Cu6Te8PdAu (P4mm) was studied in ML-r2SCAN+rVV10, where its absorption of a small sphere in water (700 to 1350 nm) equals 6.52 μm²/μm³.
Within ML-r2SCAN, In31MnP32 (P-43m) is found to have an absorption of a small sphere in water (700 to 1350 nm) of 2.17 μm²/μm³.
Hf3Zn11Fe2Co7Ni4 (Cmcm) was studied in ML-r2SCAN, where its absorption of a small sphere in water (700 to 1350 nm) equals 4.22 μm²/μm³.
Within ML-r2SCAN+rVV10, Pt3O4 (R-3m) is found to have an absorption of a small sphere in water (700 to 1350 nm) of 9.2 μm²/μm³.
SnMg2CuSe4 (Amm2) was studied in ML-r2SCAN, where its absorption of a small sphere in water (700 to 1350 nm) equals 5.57 μm²/μm³.
Ca4Ge (I4/m) was studied in ML-r2SCAN, where its absorption of a small sphere in water (700 to 1350 nm) equals 8.19 μm²/μm³.
Within ML-r2SCAN, Y4GaS2 (Cm) is found to have an absorption of a small sphere in water (700 to 1350 nm) of 8.19 μm²/μm³.
Within ML-r2SCAN, ZnRhNi2Sc4 (R-3m) is found to have an absorption of a small sphere in water (700 to 1350 nm) of 8.30 μm²/μm³.
PdBa2P2 (C2/m) was studied in ML-r2SCAN+rVV10, where its absorption of a small sphere in water (700 to 1350 nm) equals 7.48 μm²/μm³.
La4CuSe3 (I4/mmm) was studied in ML-r2SCAN+rVV10, where its absorption of a small sphere in water (700 to 1350 nm) equals 12.5 μm²/μm³.
Within ML-r2SCAN, PtPdMn2Ti (Pm) is found to have an absorption of a small sphere in water (700 to 1350 nm) of 4.42 μm²/μm³.
InIr2Ca2Ge3 (Cm) was studied in ML-r2SCAN, where its absorption of a small sphere in water (700 to 1350 nm) equals 6.87 μm²/μm³.